Properties predicted by machine learning for known or invented materials (not first-principles results)

The (100) surface of In6Fe2B7 in Amm2 was studied in ML-r2SCAN+rVV10, where its specific surface energy equals 0.5 J/m².

a (101)-oriented orthorhombic Ga3YPr12S9N10 surface in Pbca, no. 61 was studied in ML-r2SCAN+rVV10, where its specific surface energy equals 1.2 J/m².